{"compound": "Pd2AlSr4", "space_group": "R-3m", "method": "ML-DFT (r2SCAN)", "Im(ε) at 633 nm": 7.7}